A fitted model's guesses for materials that may not exist.

C₄H₇SNO₅ in P2₁/c, no. 14
functional: ML-r2SCAN+rVV10
ΔH_f: -0.63 eV per atom